ML-r2SCAN+rVV10 gives the RbLuO2 (0001)/ThSiO4 (100) interface (remark: this method failed a lab check) an ideal work of separation of 0.3 J/m2.